Estimated by a model fitted to DFT

wurtzite gallium nitride (#186), F-Mn pair (F$_{\mathrm{N}}$–Mn$_{\mathrm{i}}$) by ML-estimated hybrid DFT (HSE06) (remark: shallow levels aren't counted) => transition level ε(2+/1+) measured from the VBM 2.24 eV
cubic diamond (carbon), substitutional P next to a vanadium interstitial by estimated hybrid DFT (HSE06) (remark: shallow levels aren't counted) => transition level ε(1+/0) measured from the VBM 2.69 eV
4H-silicon carbide, Ga-N pair (Ga$_{\mathrm{C}}$–N$_{\mathrm{Si}}$) by estimated hybrid DFT (HSE06) (remark: shallow levels aren't counted) => transition level ε(0/1-) measured from the VBM 2.69 eV
monoclinic HfO2 (P21/c), interstitial Cu next to interstitial H by surrogate hybrid DFT (HSE06) (remark: shallow levels aren't counted) => transition level ε(0/2-) measured from the VBM 5.2 eV